Throughout this document, values are a machine-learned model's estimates of what the named functional would produce, not calculations or measurements. Some random noise has been added.

With exchange and correlation described by ML-predicted HSE06, the pair stabilization energy (energy saved by combining two neutral defects into a neutral complex) for the first-neighbour pair formed by a single Nb interstitial and Ca at a site normally held by Ga in InGaZnO4 is 3.3 eV.
Result for a complex of one vacancy and two Ga and one N on adjoining lattice sites in Ge (Fd-3m) (remark: all defects neutral), ML-predicted HSE06 level, cumulative binding energy: 2.60 eV.
For a system consisting of the vacancy-centred P2C2V cluster in Si (Fd-3m), the ML-predicted HSE06 total binding energy (fully separated minus clustered, neutral charge states throughout) is about 4.9 eV.
The ML-predicted HSE06 data give the neutral-state binding energy for a complex of Pd on the Si sublattice and an extra Pt atom between lattice sites at nearest-neighbour separation in Si (Fd-3m) as 1.8 eV.
In ML-predicted r2SCAN, the interfacial segregation energy associated with the Cr interstitial where Al meets SiGe(001) (remark: an idealized interface) is -2.0 eV.
The ML-predicted r2SCAN value of the energy of segregation (dopant at the optimal interface site minus dopant in the semiconductor) for the Ga_Si substitutional defect placed at the Lu (hcp)-on-Si(110) interface (remark: an idealized interface) is -0.8 eV.
In the case of Sb(0001) on MnP-type NiSi(111) with 0.57 ML of Ti trapped beneath the film (remark: not checked against measurements), the relaxed interfacial work of separation from ML-predicted r2SCAN is 1.5 J/m2.
This section concerns the In(101)/B-ended VB2(0001) (aluminium diboride structure) boundary decorated with F at a coverage of 0.86 ML (remark: this method has passed no lab check, and failed one on pairs that react), whose work of separation (relaxed separated slabs minus the joined interface, per unit area, with the impurity on its preferred side) in ML-predicted r2SCAN+rVV10 is 1.6 J/m2.
For the Pd(001)/RuO2(101) (rutile structure) stack with Mg at a dose of 1.3e15 cm^-2 between the layers (remark: this method has passed no lab check, and failed one on pairs that react), the work of separation after relaxation expected from ML-predicted r2SCAN+rVV10 is about 2.66 J/m2.
For reference, the ML-predicted r2SCAN segregation energy per atom (most stable interface position minus a position inside the semiconductor) for the Zn interstitial located at the Si(001)/Cd boundary (remark: an idealized interface) is about -1.8 eV.
The vacancy-dopant cluster binding energy (amount by which the neutral cluster lies below all its isolated neutral parts) for a vacancy decorated with two S on adjacent substitutional sites in germanium, according to ML-predicted HSE06, is 4.6 eV.
The value we adopt for the ML-predicted r2SCAN work of separation after relaxation of Ir(111) deposited over O at a dose of 6.8e14 cm^-2 on ZnTiO3(0001) (ilmenite structure) (remark: not checked against measurements) is about 0.2 J/m2.
